Values estimated by a neural network for materials that may not exist (not calculations)

Crystal, Space group, Method, Formation energy per atom [eV per atom]
cubic RbCsGe2O3, I2_13, ML-r2SCAN, -1.57